# Surrogate-model predictions for real and hypothetical materials (not simulated directly)

We ran ML-RPBE on the Sm₄In₂GaGe₃(100) surface (Amm2, orthorhombic) and found that its RPBE ΔE_ads(*H) is -0.29 eV. When the interface of Al₀.₁₂₅Ga₀.₈₇₅As₀.₆₂₅Sb₀.₃₇₅ with In₀.₃₁₂₅Al₀.₆₈₇₅As₀.₈₇₅Sb₀.₁₂₅, strained to GaAs (001) is calculated with ML-HSE06 + spin-orbit coupling (remark: this method failed a lab check), the band offset VBM(first layer) − VBM(second layer) is 0.48 eV. We ran ML-r2SCAN+rVV10 on AlN(10-10) on top of BaWO₄(101) (remark: this method failed a lab check) and found that its work of separation is 1.16 J/m^2. We ran ML-r2SCAN meta-GGA on the CaHf₁₅C₈N₈(011) surface (Pm, monoclinic) and found that its E_surf is 1.69 J/m^2. We ran ML-r2SCAN+rVV10 with HSE06 band edges on F-43m ZnSe(110) on Fm-3m ZrO2(110) and found that its band offset VBM(film) − VBM(substrate) is 2.24 eV. We ran ML-r2SCAN+rVV10 on SrHBr (P4/nmm, tetragonal) and found that its bulk modulus K is 35.4 GPa. We ran ML-r2SCAN meta-GGA on La5Ru2 (C2/c) and found that its estimated band gap is 0.00 eV. We ran ML-HSE06 + spin-orbit coupling on AlSb/Cd0.9375Mg0.0625Te on CdTe(001) (remark: this method failed a lab check) and found that its band offset CBM(second layer) − CBM(first layer) is -0.32 eV. We ran ML-r2SCAN meta-GGA on aluminum silicon hafnium oxide glass (Al₀.₅₂Si₀.₂₉Hf₀.₁₉O₁.₇₄) (remark: a learned potential made the glass) and found that its total dielectric constant (electronic + ionic) is 8.5. When AuAl₃As₂Te₂ (C2, monoclinic) is calculated with ML-r2SCAN+rVV10, the ΔEf is -0.39 eV/atom. When Se-In-Ge glass (29 at.% In and 9 at.% Ge, balance Se) is calculated with ML-r2SCAN+rVV10 (remark: a learned potential made the glass), the ΔEf is -0.47 eV/atom. When the As_In + In_As antisite pair in InGa₃As₄ (P-43m, cubic) (charge: 0) is calculated with ML-r2SCAN meta-GGA, the formation energy of a close antisite pair is 2.22 eV. When migration of the radium interstitial in Ra₅SrS₆ (C2/m, monoclinic) (ion charge: 2, path: the easiest) is calculated with ML-HSE06 on a learned potential's paths, the migration barrier is 0.82 eV. When V₂Rh₃Si (Cmmm, orthorhombic) is calculated with ML-r2SCAN meta-GGA, the modulus of rigidity is 115 GPa. We ran ML-r2SCAN meta-GGA on Zr4GaN2Sb (P-6m2) and found that its Drude plasma frequency is 4.22 eV. We ran ML-r2SCAN+rVV10 on Co(0001) on V2C(111) (ζ-Fe2N structure) (remark: this method failed a lab check) and found that its work of separation is 3.85 J/m^2.